ML estimates for possibly hypothetical materials (not calculations).

Hg3Ti2VO9 [C2/m] by ML-r2SCAN+U (remark: without LO-TO splitting) => top optical phonon 835 cm⁻¹